These calculated values have been blurred a little, so none is exact.

Q: What is the approximate HSE06 (−1/−2) double acceptor level below the conduction band for an yttrium–tungsten defect pair (Y$_{Zr}$–W$_{Hf}$) in ordered Hf$_{0.5}$Zr$_{0.5}$O$_{2}$ (Pc, ordered alloy)? A: 0.60 eV.
For In0.1875Ga0.8125P/In0.125Al0.875As on GaAs(001), we find the approximate HSE06+SOC VBM of In$_{0.1875}$Ga$_{0.8125}$P relative to In$_{0.125}$Al$_{0.875}$As to be about 0.0 eV.
For interstitial arsenic diffusion in LaAlO$_{3}$ (lanthanum aluminium oxide) (R-3c, rhombohedral, singly negative) (remark: r2SCAN's barrier changed by -0.35 eV from the smaller supercell to the larger, so it may not be converged in the cell's size), we find the approximate HSE06 energy barrier for three-dimensional migration to be about 0.5 eV.
Note that the approximate r²SCAN+rVV10 with HSE06 band edges Schottky barrier height for holes for a film of Ti(0001) on InSe(0001) [P-6m2] (remark: this method failed a lab check: a barrier's change between two metals on one substrate) is about 0.53 eV.
In approximate r²SCAN+rVV10, the unrelaxed W$_{sep}$ associated with monolayer Sb2Te3 on TaSe2 is 0.11 J/m2.
Here the (0/−1) acceptor level below the conduction band for a tin–nitrogen defect pair (Sn$_{Si}$–N$_{Si}$) in Si (elemental silicon) is given by approximate HSE06 as 0.35 eV.
With exchange and correlation described by approximate HSE06, the pair binding energy for neutral pair from neutral constituents (positive = bound) for a silicon–nitrogen defect pair (Si$_{Sc}$–N$_{O}$) in cubic scandium sesquioxide (Ia-3) is about 3.77 eV.
Our approximate HSE06 estimate of the segregation energy from bulk Si for indium substituted for germanium or silicon at the interface of Si$_{0.75}$Ge$_{0.25}$ grown on Si(110) (impurity sheet density 1.19×10¹⁴ cm⁻²) (remark: the alloy is an ordered stand-in) is -0.2 eV.
Approximate HSE06 predicts the pair binding energy for neutral pair from neutral constituents (positive = bound) for a tellurium–magnesium defect pair (Te$_{P}$–Mg$_{Ga}$) in GaP (gallium monophosphide) to be about 2.7 eV.
At the approximate r²SCAN (Ansatz, on VASP's structure) level, the segregation energy with respect to a bulk site for As in a void of the film (site 3, with 4 Ti and 4 Si as neighbours) at a contact of amorphous Ti0.50Si0.50 on Si, sample 17 is -0.12 eV.
Next is a bilayer with InSe on top of Bi$_{2}$Te$_{2}$S, where approximate r²SCAN+rVV10 with HSE06 band edges puts the CBM of InSe relative to Bi$_{2}$Te$_{2}$S at 0.7 eV.
